cubic Fe1 Mg7 (space group Fm-3m, no. 225) by ML-r2SCAN, quasi-harmonic to first order → mean linear thermal expansion at 300 K by r2SCAN 20 10⁻⁶/K
monoclinic As2 B1 Cs2 Na1 (space group C2/m, no. 12) by ML-r2SCAN+rVV10, quasi-harmonic to first order → mean linear thermal expansion at 300 K by r2SCAN 27 10⁻⁶/K
cubic bismuth orthoborate (space group P2<sub>1</sub>3, no. 198) by ML-r2SCAN meta-GGA → mean linear thermal expansion at 300 K 13 ppm/K
monoclinic barium disilicate (space group C2, no. 5) by ML-r2SCAN, quasi-harmonic to first order → mean linear thermal expansion at 300 K by r2SCAN 10 10⁻⁶/K
tetragonal Ag1 Pd4 Pr1 (space group P4/mmm, no. 123) by ML-r2SCAN meta-GGA → mean linear thermal expansion at 300 K 13 ppm/K
V2FeNi (space group I4/mmm) by ML-r2SCAN, quasi-harmonic to first order → mean linear thermal expansion at 300 K by r2SCAN 10 10⁻⁶/K
hexagonal C1 In1 V2 (space group P6<sub>3</sub>/mmc, no. 194) by ML-r2SCAN, quasi-harmonic to first order → mean linear thermal expansion at 300 K by r2SCAN 8 10⁻⁶/K
Zr3Nb6C2N (space group P21) by ML-r2SCAN, quasi-harmonic to first order → mean linear thermal expansion at 300 K by r2SCAN 5 10⁻⁶/K
HgMgTe2 (space group P-4m2) by ML-r2SCAN+rVV10, quasi-harmonic to first order → mean linear thermal expansion at 300 K by r2SCAN 4 10⁻⁶/K
Eu<sub>2</sub>Pb<sub>2</sub>O<sub>7</sub> pyrochlore by ML-r2SCAN, quasi-harmonic to first order → mean linear thermal expansion at 300 K by r2SCAN 8 10⁻⁶/K
NiSn2O6 (space group P42/mnm) by ML-r2SCAN, quasi-harmonic to first order → mean linear thermal expansion at 300 K by r2SCAN 5 10⁻⁶/K
Hf14V3Ge7N8 (space group Amm2) by ML-r2SCAN, quasi-harmonic to first order → mean linear thermal expansion at 300 K by r2SCAN 8 10⁻⁶/K
tetragonal As4 Ga1 Li1 Si2 (space group I-4, no. 82) by ML-r2SCAN, quasi-harmonic to first order → mean linear thermal expansion at 300 K by r2SCAN 6 10⁻⁶/K
hexagonal B4 C4 Na3 (space group P-6m2, no. 187) by ML-r2SCAN meta-GGA → mean linear thermal expansion at 300 K 11 ppm/K
monoclinic ordered OsSiTe<sub>0.5</sub>Se<sub>0.5</sub> (space group P2<sub>1</sub>, no. 4) by ML-r2SCAN+rVV10 → mean linear thermal expansion at 300 K 6 ppm/K
orthorhombic ordered Cs<sub>2</sub>In<sub>1.5</sub>Al<sub>0.5</sub>SiAs<sub>4</sub> (space group P2<sub>1</sub>2<sub>1</sub>2, no. 18) by ML-r2SCAN+rVV10, quasi-harmonic to first order → mean linear thermal expansion at 300 K by r2SCAN 16 10⁻⁶/K
rhombohedral Ag1 O2 Sc1 (space group R-3, no. 148) by ML-r2SCAN meta-GGA → mean linear thermal expansion at 300 K 6 ppm/K
tetragonal As2 In3 Li1 Te2 (space group P-4m2, no. 115) by ML-r2SCAN+rVV10, quasi-harmonic to first order → mean linear thermal expansion at 300 K by r2SCAN 6 10⁻⁶/K
monoclinic Bi1 Li1 Na1 (space group P2<sub>1</sub>/m, no. 11) by ML-r2SCAN, quasi-harmonic to first order → mean linear thermal expansion at 300 K by r2SCAN 30 10⁻⁶/K
monoclinic Mn1 O4 Ti1 (space group P2/c, no. 13) by ML-r2SCAN, quasi-harmonic to first order → mean linear thermal expansion at 300 K by r2SCAN 6 10⁻⁶/K
cubic zinc aluminate (space group Fd-3m, no. 227) by ML-r2SCAN meta-GGA → mean linear thermal expansion at 300 K 6 ppm/K
tetragonal Ge1 O8 Ti3 (space group I-42m, no. 121) by ML-r2SCAN, quasi-harmonic to first order → mean linear thermal expansion at 300 K by r2SCAN 6 10⁻⁶/K
orthorhombic Al1 Ir3 Re2 (space group Cmmm, no. 65) by ML-r2SCAN, quasi-harmonic to first order → mean linear thermal expansion at 300 K by r2SCAN 6 10⁻⁶/K
La4Y2N3O3 (space group C2/m) by ML-r2SCAN, quasi-harmonic to first order → mean linear thermal expansion at 300 K by r2SCAN 9 10⁻⁶/K
Ba3PoBi4Pt4 (space group P1) by ML-r2SCAN meta-GGA → mean linear thermal expansion at 300 K 14 ppm/K
rhombohedral Ni7 Tl2 (space group R-3m, no. 166) by ML-r2SCAN, quasi-harmonic to first order → mean linear thermal expansion at 300 K by r2SCAN 16 10⁻⁶/K
monoclinic B1 F6 La3 S3 (space group C2/m, no. 12) by ML-r2SCAN meta-GGA → mean linear thermal expansion at 300 K 14 ppm/K
TiMo2Te6 (space group C2/m) by ML-r2SCAN, quasi-harmonic to first order → mean linear thermal expansion at 300 K by r2SCAN 13 10⁻⁶/K
cubic Ga1 Mn3 Pt12 (space group Im-3m, no. 229) by ML-r2SCAN, quasi-harmonic to first order → mean linear thermal expansion at 300 K by r2SCAN 10 10⁻⁶/K
cubic ordered In<sub>0.75</sub>Ga<sub>0.25</sub>P (space group P-43m, no. 215) by ML-r2SCAN meta-GGA → mean linear thermal expansion at 300 K 5 ppm/K
triclinic stannous sulfate (space group P-1, no. 2) by ML-r2SCAN meta-GGA → mean linear thermal expansion at 300 K 19 ppm/K
tetragonal Ge2 Hf1 Ni9 (space group P4/mmm, no. 123) by ML-r2SCAN meta-GGA → mean linear thermal expansion at 300 K 11 ppm/K